Estimates, from a fitted model

# ML-estimated formation enthalpy [eV/atom]; ML-estimated Debye temperature Θ_D [K]
V2Cd3Se8 (vanadium cadmium selenide): -0.59 180
Sc4Sn intermetallic: -0.51 340
orthorhombic InNb2 intermetallic (#59): -0.06 320
RbAlCl4 (rubidium aluminum chloride): -2.09 170
K2SiFe4S7: -0.92 260
Rb12Eu2Cu3Cl22 (rubidium europium copper chloride): -2.05 160
Cr4Sb2O9: -2.04 470
LaMn2: -0.03 220
Rb2NaPrCl6 (rubidium sodium praseodymium chloride): -2.43 190
orthorhombic Cu8SnS6 (copper tin sulfide) (#33): -0.31 280
SSc3: -1.10 400
cubic Sc0.2Ir0.8 intermetallic (#225): -0.49 320
GdAl3 intermetallic: -0.45 360
CdTeO4 (cadmium tellurate): -1.27 340
W6EuNa3K9O25: -2.42 290
Sr6CaS7 (strontium calcium sulfide): -2.46 330
Mo3N10: 0.14 440
S2Al: -1.06 390
Ga3Rh2: -0.64 350
ISeTm: -1.89 160
K3FeF6: -2.91 330
La2YI9 (lanthanum yttrium iodide): -1.69 130
FNb: -1.60 330
Rb3PrBr6 (rubidium praseodymium bromide): -2.12 130
MoS3 (molybdenum trisulfide): -0.64 280
RbLi2Te2: -1.08 170
WCoPrCa3O9: -2.88 440
BeHg4Te5 (beryllium mercury telluride): -0.21 150
CuMnF6 (copper manganese fluoride): -2.21 340
KF0.05Br0.95: -2.06 170
K4Sr4SiTc2O12: -2.51 360
Mn7S0.05Se7.95: -0.79 210